Estimated by a model fitted to DFT

Formula, System, Theory, Remark, Transition level below conduction band (-3/-4) [eV]
A-type La₂O₃, C-Na pair (CO–NaLa), estimated DFT-HSE06, shallow levels aren't counted, 1.13